| crystal | symmetry | system | method | result |
|---|---|---|---|---|
| Ag2Au6Sb | C2/m | (100) surface | an ML model of the study of adsorption in HSE06+D4 (starting from r²SCAN's structures) | H adsorption energy (HSE06+D4) 0.10 eV |
| cubic Co1 Ir1 Zn2(110) slab | Fm-3m, no. 225 | - | ML-r2SCAN | WF 4.80 eV |